Rough figures, taken from calculations and perturbed at random.

For lead occupying germanium or silicon sites at the interface of silicon grown on (001)-oriented Si₀.₇₅Ge₀.₂₅ (at a coverage of 1.66 × 10¹⁴ atoms cm⁻²) (remark: the alloy is an ordered stand-in), we find the approximate HSE06 partition energy ΔE (in Si − in Si₀.₇₅Ge₀.₂₅) to be 0.03 eV.
The approximate r2SCAN (VASP, relaxed) electron Schottky barrier shift ΔφBn for the P dopant occupying Si site 2 in layer 4 of an amorphous Ti₀.₅₀(Si,Ge)0.50 contact to Si₀.₅Ge₀.₅ (3 Ge and 1 Si nearest neighbors, sample 4) is -0.44 eV.
Applied to C migration by the interstitial mechanism in ZrO2 (P21/c, monoclinic, charge +4), approximate r²SCAN gives the upper bound for the barrier height of long-range 3-D migration as 3.40 eV.
The partition energy E_part (in In₀.₅Ga₀.₅P − in GaAs) obtained with approximate HSE06 for O_As or O_P at the In₀.₅Ga₀.₅P/GaAs(001) interface (at a coverage of 1.56 × 10¹⁴ atoms cm⁻²) is about -0.5 eV.
